Surrogate-model predictions.

[ML-RPBE] NiGaAs (space group F-43m), (111) surface: E_ads of CH₃ (RPBE) = 0.73 eV
[ML-DFT-r2SCAN] TiAl₂/Ga₂AsSb (110) Schottky junction: interface energy E_int = 1.01 J/m^2
[ML-DFT-r2SCAN] orthorhombic CoVMn₂Cs₂O₈ (space group Pnma): enthalpy of formation = -2.11 eV/atom
[ML-r2SCAN+rVV10] non-crystalline Se-Te-Ga (46 at.% Te and 5 at.% Ga, balance Se) (remark: a learned potential made the glass): ΔE_f = 0.03 eV/atom
[ML-DFT-r2SCAN] amorphous SiO2/HfO2 with an oxide layer of 75% Y and 25% Ho (remark: a learned potential made the glass; this method failed a lab check; the HfO2 is largely crystalline): ΔV_T = -0.377 V
[ML-DFT-r2SCAN] La2Co2Si2B (space group P4mm): shear modulus of elasticity = 54 GPa
[ML-DFT-r2SCAN] InMg/a-Al₂O₃ interface (remark: a learned potential made the glass): unrelaxed interfacial separation energy per unit area = 1.38 J/m^2
[ML-DFT-r2SCAN] OsY/a-HfO₂ interface (remark: a learned potential made the glass): unrelaxed interfacial separation energy per unit area = 3.23 J/m^2
[ML-HSE06 with spin–orbit coupling] Hg₀.₃₁₂₅Cd₀.₆₈₇₅S₀.₁₂₅Te₀.₈₇₅/In₀.₈₁₂₅Al₀.₁₈₇₅As₀.₃₁₂₅Sb₀.₆₈₇₅ interface on InSb(001) (remark: this method failed a lab check): CBM of In₀.₈₁₂₅Al₀.₁₈₇₅As₀.₃₁₂₅Sb₀.₆₈₇₅ relative to Hg₀.₃₁₂₅Cd₀.₆₈₇₅S₀.₁₂₅Te₀.₈₇₅ = -0.09 eV
[ML-DFT-r2SCAN] triclinic ordered TiGe₀.₁₂₅Si₀.₈₇₅ (space group P1̄), paired Ge-on-Si and Si-on-Ge antisites, charge: 0: ΔE for site exchange of a nearby atom pair = -0.02 eV
[ML-r2SCAN+D4] orthorhombic Sc₃Ge₂S(121) surface (space group Immm): work function Φ = 4.18 eV
[ML-r2SCAN+rVV10] tetragonal ordered BiSb₀.₅As₀.₅ (space group P4/m): plasma energy = 2.30 eV
[ML-r2SCAN+rVV10] orthorhombic PdTi₅(010) surface (space group Cmmm): work function Φ = 4.17 eV
[ML-r2SCAN+rVV10] CoRh2SeS3 (space group R-3m), (10-14) surface: E_surf = 1.19 J/m^2
[ML-DFT-r2SCAN] cubic In₄Ba₁₂AsN (space group Fm3̄m): shear modulus of elasticity = 9.8 GPa
[ML-RPBE] orthorhombic Cr₃Zr₂Si(010) surface (space group Cmcm): E_ad of H using RPBE = -0.80 eV
[ML-DFT-r2SCAN] cubic K₂B₁₂H₁₂ (space group Fm3̄): optical dielectric constant = 2.47
[ML-DFT-r2SCAN] orthorhombic Mg₃SrSi₂O₈ (space group Pmma): high-frequency dielectric constant ε_∞ (r2SCAN) = 2.85
[ML-DFT-r2SCAN] monoclinic Ag₂LaO₄ (space group C2/c): average LTC at 300 K excluding isotope scattering, from r2SCAN Boltzmann transport calculations = 10.4 W/mK
[ML-r2SCAN with hybrid band edges] a-B₂Hf₂O₇ gate dielectric on 1L WS₂ (remark: a learned potential made the glass; this method failed a lab check): CBM of B₂Hf₂O₇ relative to WS₂ = 2.12 eV
[ML-r2SCAN+rVV10] amorphous Sn47In37Ag16 oxide (remark: a learned potential made the glass): volumetric mass density = 6.84 g/cc
[an ML model of an optimally tuned hybrid] SrCdI4 (space group Cmcm): estimated E_gap = 4.57 eV
[ML-r2SCAN+rVV10] non-crystalline lanthanum titanium zirconium aluminum oxide (La₀.₆Ti₀.₂₁Zr₀.₁Al₀.₀₉O₁.₆₅₅) (remark: a learned potential made the glass): ΔE_f = -3.64 eV/atom
[ML-r2SCAN+rVV10] PtW7Se16 (space group P1): enthalpy of formation = -0.54 eV/atom
[ML-G0W0 with spin-orbit coupling] tetragonal Ba₂FrGeO₄F (space group I4/mcm): estimated E_gap = 6.34 eV
[ML-DFT-r2SCAN] tetragonal MnCu₃S₄ (space group P4/m): shear modulus of elasticity = 15.0 GPa
[ML-r2SCAN+rVV10 with HSE06 band edges] Au(001) on LaGaO3(100) (orthorhombic perovskite structure): n-type barrier height = 2.49 eV
[ML-r2SCAN with HSE06 band edges] monoclinic Ba₂GeO₄ (space group P2₁/c), F replacing O (F(O)), in the growth that favours it most (remark: further charges may be stable): formation energy with the Fermi level at midgap = 0.62 eV
[ML-DFT-HSE06] non-crystalline Ti₂₂.₂Si₁₁.₆La₁.₄O₅₅.₁N₉.₇ (remark: a learned potential made the glass): estimated band gap E_g including band-tail states = 3.32 eV
[ML-DFT-r2SCAN] SrCa12Ir3N9 (space group P4mm), (114) surface: work function Φ = 2.51 eV
[ML-DFT-r2SCAN] orthorhombic CrN₂ (space group Pnma): enthalpy of formation = -0.19 eV/atom
[ML-DFT-r2SCAN] monoclinic Ti₃RaO₇(001) surface (space group P2₁/m): E_surf = 0.82 J/m^2